Surrogate-model predictions

Compound  Theory  Ideal work of separation [J m-2]
Pnma Ru2Si(001) on Cmce CoGe2(201)  estimated r2SCAN+rVV10  3.36